# Properties predicted by machine learning for materials that may not exist (not simulated directly)

* ZnBeTe2 [Pna21]: ML-DD-r2SCANH with spin-orbit coupling estimated bandgap energy 2.9 eV
* Cu(NO3)F [P-62c]: ML-HSE06 estimated bandgap energy 4.1 eV
* LaPd on amorphous SiO2: ML-r²SCAN (remark: a learned potential made the glass; this method failed a lab check) effective work function of the metal on the dielectric 3.1 eV
* K<sub>2</sub>Fe<sub>3</sub>Br<sub>6</sub>Cl<sub>2</sub> [#166]: ML-r2SCAN+U+rVV10 effective mass of electrons 12 m₀
* AlSb<sub>0.125</sub>As<sub>0.875</sub>–Zn<sub>0.125</sub>Cd<sub>0.4375</sub>Mg<sub>0.4375</sub>S heterointerface (substrate: GaAs(110)): ML-HSE06 with spin–orbit coupling (remark: this method failed a lab check) electron barrier from AlAs<sub>0.875</sub>Sb<sub>0.125</sub> into Zn<sub>0.125</sub>Cd<sub>0.4375</sub>Mg<sub>0.4375</sub>S -0.3 eV
* aluminum(111)/diplatinum silicide (100) (ThH2 type) interface: ML-r2SCAN+rVV10 (remark: this method failed a lab check) work of separation 3.0 J/m^2
* Ga<sub>2</sub>Mn<sub>3</sub>O<sub>8</sub> [#15]: ML-r2SCAN+U (remark: without LO-TO splitting) ω<sub>max</sub>(Γ) 741 1/cm
* two-layer TaRuS<sub>4</sub>: ML-r2SCAN+rVV10 (remark: this method failed a lab check) work of separation 0.36 J/m^2
* hexagonal nickel antimonide (10-10) contact to cubic gallium arsenide (100): ML-r2SCAN+rVV10 with HSE06 band edges (remark: this method failed a lab check) barrier height Φ<sub>Bn</sub> 0.9 eV
* Mg7ZnCd8Te4Se12 [P1], (32-2) surface: ML-r²SCAN surface formation energy 0.4 J/m^2
* Al<sub>2</sub>Ge [#62], (210) facet: ML-r²SCAN work function φ 4.2 eV
* Rb<sub>2</sub>BaNp<sub>2</sub>O<sub>7</sub> [#139]: ML-r²SCAN effective mass of electrons 5 m₀
* cubic silver bromide (100)/tetragonal copper indium sulfide (110) stack: ML-r2SCAN+rVV10 (remark: this method failed a lab check) work of separation 0.6 J/m^2
* Fm-3m Ag(100) on P42/mnm FeF2(101): ML-r2SCAN+rVV10 with HSE06 band edges (remark: this method failed a lab check) barrier height Φ<sub>Bn</sub> 2.0 eV
* Cu(HTeO<sub>3</sub>)<sub>2</sub> [#14]: ML-r²SCAN (remark: without LO-TO splitting) ω<sub>max</sub>(Γ) 3353 1/cm
* ordered CdSnAs<sub>1.5</sub>P<sub>0.5</sub> [#5], Va<sub>Cd</sub> defect: ML-r2SCAN with HSE06 band edges (remark: further charges may be stable) donor level (1+/0) above E<sub>v</sub> 0.2 eV